crystal  symmetry  functional  imaginary part of the dielectric constant due to interband transitions at 3 eV
Rb2Zn15Al2 intermetallic  R-3m, #166  ML-r2SCAN  11.5
CePt intermetallic  Cmcm, #63  ML-r2SCAN  14.6
HoSn2Hg3Pt16 intermetallic  I4/mmm, #139  ML-r2SCAN  14.1
Ca2Au4Ni3Si  P-4m2  ML-r2SCAN  8.6
LaMgPt4Pb2  R-3m  ML-r2SCAN  11.5
calcium molybdenum boride CaMoB4  P6/mmm, #191  ML-r2SCAN  11.6
Mg2Pt4In3  Cmce  ML-r2SCAN  9.6
Ta2PtSi2  P4/mbm  ML-r2SCAN  16.7